The (102) surface of LiZrSb2 (P4/nmm, tetragonal) was studied in ML-r2SCAN+rVV10, where its workfunction equals 4.15 eV.
Within ML-r2SCAN+rVV10, Ag2ScAsO6 (Pc, monoclinic) is found to have an estimated bandgap energy of 0.23 eV.
caesium hexabromoniobate(V) (C2/c, monoclinic) was studied in ML-r2SCAN+rVV10, where its effective mass (holes) equals 3.2 m₀.
Within ML-r2SCAN, SrScIn4As4 (P-3m1, trigonal) is found to have a bulk elastic modulus of 56 GPa.
Within ML-r2SCAN, a crystalline SbScN2 gate on amorphous ZrO2 (remark: a learned potential made the glass; this method failed a lab check) is found to have an effective work function (EWF) of 3.97 eV.
Within ML-r2SCAN, the (100) surface of Ba2PCl (I4_1/amd, tetragonal) is found to have a VBM depth below vacuum of 2.99 eV.
La8CoNiIr2 (Cmmm) was studied in ML-r2SCAN, where its estimated bandgap energy equals 0.00 eV.
amorphous Sb28Te7Se38S27 was studied in ML-r2SCAN+D3 (remark: a learned potential made the glass), where its estimated bandgap without tail states equals 1.14 eV.
The v_O defect in Ca4Ta2O9 (P-3c1, trigonal) was studied in ML-r2SCAN with HSE06 band edges (remark: further charges may be stable), where its (+1/0) donor level above the valence band equals 4.05 eV.
Ti3Zn on amorphous SiO2 was studied in ML-r2SCAN (remark: a learned potential made the glass; this method failed a lab check), where its effective work function (EWF) equals 3.86 eV.
Within ML-r2SCAN+rVV10, C12H14N2O10Te (P-1, triclinic) is found to have a shear modulus of 9.4 GPa.
Within ML-r2SCAN+rVV10, monolayer α-In2Se3 (octahedral In down) on In(101) is found to have a rigid work of separation of 0.54 J m⁻².
Within ML-r2SCAN, the (100) surface of Ru4Rh7Pt (P-1, triclinic) is found to have a workfunction of 4.95 eV.
amorphous Cu37Bi26Si25K12 oxide was studied in ML-r2SCAN (remark: a learned potential made the glass), where its static relative permittivity εr equals 12.4.
Within ML-r2SCAN+rVV10, the Rh(111)–Ru-terminated caesium chloride-structured RuSi(111) interface (remark: this method failed a lab check) is found to have a W_sep of 4.30 J m⁻².
R3m GeTe(11-20) on Fm-3m KF(100) was studied in ML-r2SCAN+rVV10 with HSE06 band edges, where its valence-band edge of GeTe above that of KF equals 3.32 eV.